ML estimates for known or invented materials (not calculations):

At the ML-r²SCAN+rVV10 with HSE06 band edges level, the Be_i defect in CdBeS2 (I-42d, no. 122) (in the growth limit that most favours this defect) (remark: further charges may be stable) shows a formation energy with Fermi level in mid gap of 2.18 eV.
At the ML-r²SCAN with HSE06 band edges level, the Va_S defect in AgAlSiS4 (I-4, no. 82) (in the growth limit that most favours this defect) (remark: further charges may be stable) shows a formation energy with Fermi level in mid gap of 2.07 eV.
At the ML-r²SCAN with HSE06 band edges level, the Mg_Y defect in Y3ScO6 (Cmc21, no. 36) (in the growth limit that most favours this defect) (remark: further charges may be stable) shows a formation energy with Fermi level in mid gap of 0.42 eV.
According to ML-r²SCAN+rVV10 with HSE06 band edges, the Va_Se defect in Mg2Zn3Cd4Hg6Se15 (C2, no. 5) (in the growth limit that most favours this defect) (remark: further charges may be stable) has a formation energy with Fermi level in mid gap of 1.14 eV.
According to ML-r²SCAN with HSE06 band edges, the Li_Ca defect in CaZr2SeO8 (Cmmm, no. 65) (in the growth limit that most favours this defect) (remark: further charges may be stable) has a formation energy with Fermi level in mid gap of 0.55 eV.
According to ML-r²SCAN with HSE06 band edges, Ti on S's site in Cu2MgGeSe2S2 (C2) (in the growth that favours it most) (remark: further charges may be stable) has a formation energy with Fermi level in mid gap of 3.73 eV.
According to ML-r²SCAN with HSE06 band edges, Cl on S's site in ZnHf2N2S2 (R-3m) (in the growth that favours it most) (remark: further charges may be stable) has a formation energy with Fermi level in mid gap of -0.07 eV.
According to ML-r²SCAN with HSE06 band edges, the Br_S defect in SiSeS (P21/c, no. 14) (in the growth limit that most favours this defect) (remark: further charges may be stable) has a formation energy with Fermi level in mid gap of 1.51 eV.
At the ML-r²SCAN+rVV10 with HSE06 band edges level, the Va_As defect in SbAs3Mg6 (P21/m, no. 11) (in the growth limit that most favours this defect) (remark: further charges may be stable) shows a formation energy with Fermi level in mid gap of 1.37 eV.
According to ML-r²SCAN with HSE06 band edges, O vacancy in Mn3TeO6 (R-3) (in the growth that favours it most) (remark: further charges may be stable) has a formation energy with Fermi level in mid gap of 1.60 eV.
According to ML-r²SCAN with HSE06 band edges, the Mn_V defect in AlVO4 (I-4, no. 82) (in the growth limit that most favours this defect) (remark: further charges may be stable) has a formation energy with Fermi level in mid gap of 2.14 eV.
At the ML-r²SCAN with HSE06 band edges level, Co on Ru's site in Co2Ru2O7 (P21/c) (in the growth that favours it most) (remark: further charges may be stable) shows a formation energy with Fermi level in mid gap of 1.08 eV.
At the ML model of the study of a defect (r²SCAN, against HSE06's band edges) level, P on Si's site in Ag6SiO4(SO4) (I41/amd) (remark: further charges may be stable) shows a defect's formation energy in mid-gap, under the growth that favours it of 0.42 eV.
At the ML model of the study of a defect (r²SCAN, against HSE06's band edges) level, the K_i defect in RuTe (P213, no. 198) (remark: further charges may be stable) shows a defect's formation energy in mid-gap, under the growth that favours it of 5.34 eV.
At the ML model of the study of a defect (r²SCAN, against HSE06's band edges, with one trapped carrier's self-interaction removed) level, Mg on Ga's site in InGa3N4 (I-42m) (remark: further charges may be stable) shows a defect's formation energy in mid-gap, under the growth that favours it of 0.96 eV.
According to ML-r²SCAN+rVV10 with HSE06 band edges, N on S's site in Mg2Cd3TeS4 (I-4m2) (in the growth that favours it most) (remark: further charges may be stable) has a formation energy with Fermi level in mid gap of 2.09 eV.
According to an ML model of the study of a defect (r²SCAN+rVV10, against HSE06's band edges), the H_i defect in CuGaGeSiP4 (I-4, no. 82) (remark: further charges may be stable) has a defect's formation energy in mid-gap, under the growth that favours it of 1.84 eV.
At the ML-r²SCAN+rVV10 with HSE06 band edges level, F on Te's site in SbSiTe3 (R-3) (in the growth that favours it most) (remark: further charges may be stable) shows a formation energy with Fermi level in mid gap of 1.42 eV.
At the ML model of the study of a defect (r²SCAN, against HSE06's band edges) level, the Mn_Si defect in Si3N4 (P63/m, no. 176) (remark: further charges may be stable) shows a defect's formation energy in mid-gap, under the growth that favours it of 2.00 eV.
At the ML model of the study of a defect (r²SCAN, against HSE06's band edges) level, Mn on Ga's site in SrPbGaTaO6 (R3) (remark: further charges may be stable) shows a defect's formation energy in mid-gap, under the growth that favours it of 0.10 eV.
According to ML-r²SCAN+rVV10 with HSE06 band edges, the S_i defect in HgMgS2 (Pmn21, no. 31) (in the growth limit that most favours this defect) (remark: further charges may be stable) has a formation energy with Fermi level in mid gap of 1.23 eV.
According to ML-r²SCAN+rVV10 with HSE06 band edges, Ti on Si's site in SiS2 (P21/c) (in the growth that favours it most) (remark: further charges may be stable) has a formation energy with Fermi level in mid gap of 0.81 eV.
At the ML-r²SCAN with HSE06 band edges level, the Mo_i defect in LiZn2VMoO8 (P1, no. 1) (in the growth limit that most favours this defect) (remark: further charges may be stable) shows a formation energy with Fermi level in mid gap of 3.01 eV.
At the ML model of the study of a defect (r²SCAN+rVV10, against HSE06's band edges) level, the N_i defect in CaS (P6422, no. 181) (remark: further charges may be stable) shows a defect's formation energy in mid-gap, under the growth that favours it of 3.01 eV.
According to an ML model of the study of a defect (r²SCAN, against HSE06's band edges), the Co_i defect in Rb4Zr3Bi6W2O23 (P21/c, no. 14) (remark: further charges may be stable) has a defect's formation energy in mid-gap, under the growth that favours it of 0.97 eV.
According to ML-r²SCAN with HSE06 band edges, the La_Sr defect in SrGa2Ti2O8 (P21/c, no. 14) (in the growth limit that most favours this defect) (remark: further charges may be stable) has a formation energy with Fermi level in mid gap of -0.74 eV.
At the ML-r²SCAN+rVV10 with HSE06 band edges level, the Al_Hf defect in MnHf3S8 (R-3m, no. 166) (in the growth limit that most favours this defect) (remark: further charges may be stable) shows a formation energy with Fermi level in mid gap of 0.93 eV.
At the ML model of the study of a defect (r²SCAN+rVV10, against HSE06's band edges) level, the H_i defect in MgHg3Se4 (P-43m, no. 215) (remark: further charges may be stable) shows a defect's formation energy in mid-gap, under the growth that favours it of 0.80 eV.
According to ML-r²SCAN with HSE06 band edges, the Pr_Tm defect in TmAgO2 (P212121, no. 19) (in the growth limit that most favours this defect) (remark: further charges may be stable) has a formation energy with Fermi level in mid gap of 0.26 eV.
At the ML-r²SCAN with HSE06 band edges level, Zr on La's site in BaLa2O4 (Pnma) (in the growth that favours it most) (remark: further charges may be stable) shows a formation energy with Fermi level in mid gap of -0.75 eV.
According to ML-r²SCAN with HSE06 band edges, the Br_O defect in triclinic Mg2V2O7 (in the growth limit that most favours this defect) (remark: further charges may be stable) has a formation energy with Fermi level in mid gap of 1.03 eV.